Calculated results with some random noise added

## m-HfO2, N atom at an interstitial site beside Ta at a Hf site
approximate HSE06 results
remark: Ta_Hf–N_i can rearrange into a lower defect; N_i can rearrange into a lower defect
Fermi-level-dependent binding energy at the host's own trapped hole's level: -0.03 eV